- Cd(0001) on SiO2(110) (rutile structure): ML-r²SCAN+rVV10 with HSE06 band edges Schottky barrier to the conduction band 2.5 eV
- Na(110) on wurtzite-type ZnO(10−10): ML-r²SCAN+rVV10 with HSE06 band edges Schottky barrier to the conduction band -0.4 eV
- Tl(0001) on spinel-type ZnAl$_2$O$_4$(001): ML-r²SCAN+rVV10 with HSE06 band edges Schottky barrier to the conduction band 2.1 eV
- V(110) on orthorhombic perovskite-type CaTiO$_3$(100): ML-r²SCAN+rVV10 with HSE06 band edges Schottky barrier to the conduction band 0.0 eV